Surrogate-model predictions

When one Li atom in an interstitial position with a single Li atom replacing Sn as its nearest neighbour in rutile SnO2 (space group P42/mnm) is calculated with estimated HSE06 (remark: shallow levels aren't counted), the transition level above valence band (0/-1) is 0.9 eV. When Sc on Al's site next to interstitial Ni in wurtzite AlN (space group P63mc) is calculated with estimated HSE06, the energy lowering upon pairing, Sc_Al(0) + Ni_i(0) → Sc_Al–Ni_i(0) is 0.33 eV. When Sn on C's site next to vanadium (V, which isn't a vacancy) on C's site in 4H-SiC (space group P63mc) is calculated with ML-estimated DFT-HSE06, the pairing energy for EF at the VBM (> 0 is attractive) is -0.06 eV. We ran ML-HSE06 on vanadium at an interstitial site complexed with substitutional zirconium on the lanthanum site in A-La2O3 (remark: shallow levels aren't counted) and found that its (3+/2+) CTL above the VBM is 3.15 eV. We ran surrogate r2SCAN on the As interstitial carrying total charge -1 in LiTaO3 (rhombohedral) and found that its rate-limiting migration barrier is 0.73 eV. When a nearest-neighbor pair of a Si_Ge substitution and a selenium atom occupying a germanium site in diamond-cubic Ge is calculated with ML-predicted HSE06, the neutral complex dissociation energy is 0 eV. When the nearest-neighbour pair of substitutional Nb on the La site and a single Fe interstitial in rhombohedral LaAlO3 is calculated with estimated HSE06 (remark: shallow levels aren't counted), the E(+5/+4) − E_VBM is 0.98 eV. We ran estimated r2SCAN on the +1 state of the interstitial Y atom in β-Si3N4 and found that its migration barrier is 0.35 eV. We ran ML-predicted DFT-HSE06 on Mn at an interstitial site paired with vanadium at an interstitial site in bixbyite In$_{2}$O$_{3}$ (space group Ia-3, No. 206) and found that its complex binding energy (neutral defects, > 0 is attractive) is 0.7 eV. We ran surrogate HSE06 on Sn on the Si site next to a F_i interstitial in zinc-blende SiGe (an ordered alloy) and found that its binding energy for all-neutral constituents is 0.06 eV. We ran ML-HSE06 on substitutional Ti on the Zr sublattice paired with a missing Si atom in ZrSiO4 (space group I41/amd) and found that its energy gain upon Ti_Zr(+1) + v_Si(0) → Ti_Zr–v_Si(+1) is 0.78 eV. When a single K atom replacing Ga and a single Ca atom replacing Ga on neighbouring sites in wurtzite GaN is calculated with ML-predicted HSE06, the binding energy in the neutral charge state is 0.93 eV. We ran estimated HSE06 on H at an interstitial site as a nearest neighbour of F on the P sublattice in zinc-blende InP (space group F-43m) and found that its binding energy (positive if they attract) (F_P(+2) + H_i(+1) → F_P–H_i(+3)) is 0.13 eV. We ran surrogate HSE06 on As occupying one N site directly beside Cl at an interstitial site in cubic BN and found that its binding energy (positive if they attract) (between neutral defects) is 0.48 eV. We ran estimated HSE06 on the F_O-Cr_i pair in rutile TiO2 (space group P42/mnm) (remark: shallow levels aren't counted) and found that its distance of the +2/+1 level below the conduction band is 0.44 eV. We ran surrogate HSE06 on Mn on Ga's site next to Na on Zn's site in crystalline InGaZnO4, with Ga and Zn ordered in rows and found that its binding energy in the neutral charge state is 1.27 eV. We ran estimated HSE06 on a complex of Al substituting for Zr and a Li atom at an interstitial site in m-ZrO2 (remark: shallow levels aren't counted) and found that its +1/0 level relative to the VBM is 0.67 eV. We ran ML-predicted r2SCAN on P migration by the vacancy mechanism in TaC (space group Fm-3m) (rock-salt, on C's site, paired with a vacancy of C) and found that its diffusion barrier is 3.76 eV. When the N interstitial as a nearest neighbour of a single S atom replacing C in diamond is calculated with surrogate HSE06, the complex binding energy for total charge +1 is 3.43 eV. When one F atom in an interstitial position with the Y-on-Hf substitution as its nearest neighbour in HfZrO4 (space group Pc) (an ordered alloy) is calculated with ML-HSE06 (remark: shallow levels aren't counted), the transition level above valence band (+1/0) is 0.69 eV. We ran surrogate HSE06 on a complex of an extra, interstitial C atom and a N interstitial in zinc-blende GaAs (remark: shallow levels aren't counted) and found that its transition level above valence band (+1/0) is 0.71 eV. We ran ML-HSE06 on one C atom in place of a host O atom immediately neighbouring P on the Si sublattice in Si2N2O (space group Cmc21) and found that its pair binding energy for a Fermi level at the conduction band's bottom is -1.37 eV. When mobile interstitial Ti in the 0 charge state in YOF (space group R-3m) (rhombohedral) is calculated with estimated r2SCAN, the migration barrier is 1.65 eV. When substitutional copper on the silicon sublattice paired with gallium at a silicon site in α-quartz SiO2 is calculated with surrogate HSE06 (remark: shallow levels aren't counted), the E_C − ε(-1/-2) is 4.97 eV. When the interstitial Au atom in the +1 charge state in YF3 (space group Pnma) (orthorhombic) is calculated with estimated r2SCAN, the migration barrier is 1.15 eV. We ran ML-estimated r2SCAN on Au migration by the interstitial mechanism in HfO2 (space group P21/c) (monoclinic, charge +1) and found that its migration barrier is 2.51 eV. When the nearest-neighbour configuration of a single H interstitial and the Zr_Ga substitutional defect in CuAu-I ordered InGaAs2 (space group P-4m2) (an ordered alloy) is calculated with ML-HSE06 (remark: shallow levels aren't counted), the position of the +2/0 level above the VBM is 0.47 eV. When the 1NN complex of F occupying one O site with an empty O lattice site in rock-salt MgO is calculated with ML-HSE06 (remark: shallow levels aren't counted), the position of the +1/0 level above the VBM is 6.43 eV. When the C interstitial in the -1 charge state in zinc-blende ZnTe is calculated with estimated r2SCAN, the hopping barrier for long-range diffusion is 0.6 eV. When Ga on Sr's site next to interstitial Cr in tetragonal SrTiO3 is calculated with estimated HSE06, the defect-pair binding energy for Ga_Sr(+1) + Cr_i(+3) + h⁺ → Ga_Sr–Cr_i(+5) is 0.58 eV. When the first-neighbour pair formed by a single O interstitial and the F interstitial in α-Al2O3 (space group R-3c) is calculated with ML-predicted HSE06, the binding energy for all-neutral constituents is 0.76 eV. When substitutional scandium on the silicon sublattice paired with silicon in place of one hafnium atom in hafnon, HfSiO4 is calculated with estimated HSE06, the binding energy for all-neutral constituents is 1.31 eV.